Rough figures, taken from calculations and perturbed at random.

Question: For a C_Si-C_Si pair in zinc-blende SiGe (an ordered alloy) (remark: C_Si–C_Si can rearrange into a lower defect; C_Si(0) can rearrange into a lower defect), what is the binding energy Eb (> 0 is attractive) for neutral defects in approximate hybrid DFT (HSE06)? Answer: -0.18 eV.
For the binding energy Eb (> 0 is attractive) for neutral defects for a Si_i-Au_Si pair in diamond cubic Si (Fd-3m) (remark: Au_Si–Si_i(0) has rearranged away from the named sites), the approximate hybrid DFT (HSE06) value is about 3.5 eV.
Approximate DFT (r2SCAN) unrelaxed W_sep for largely disordered Sc3W on an a-Al2O3 substrate, interfacial oxygen 4.5 nm⁻² (remark: a learned potential made the glass): about 3.37 J/m^2.
In approximate r2SCAN+rVV10 with HSE06 band edges, the valence band offset Ev(InGaN2) − Ev(ZnO) associated with an orthorhombic InGaN2(010) [wurtzite (10-10)]/hexagonal ZnO(10-10) stack is 1.45 eV.
At the approximate DFT (r2SCAN) level, the relative energy of the most stable configuration found at 3.96 Å separation (q = 0, closest pair set to zero) for an O_S-Mo_W pair in 2H-WS2 is 0.1 eV.
Approximate HSE06 + spin-orbit coupling predicts the conduction band offset Ec(MgSe0.8125Te0.1875) − Ec(MgS0.375Se0.25Te0.375) for a MgS0.375Se0.25Te0.375/MgTe0.1875Se0.8125 heterostructure grown on ZnTe(001) to be about -0.2 eV.
For reference, the approximate DFT (r2SCAN) Em in the (0 0 1) plane for migration of the In interstitial in rhombohedral YOF (R-3m, charge state +3) (remark: r2SCAN's barrier changed by +0.36 eV from the smaller supercell to the larger, so it may not be converged in the cell's size; In r2SCAN the search met a form with two or more host atoms on other elements' sites, 3.2 eV under the path's top; The lowest form's or the saddle's largest moves, in the smaller cell and then in HSE06, add up to over 0.8 Å, so HSE06's value is less sure) is 3.5 eV.
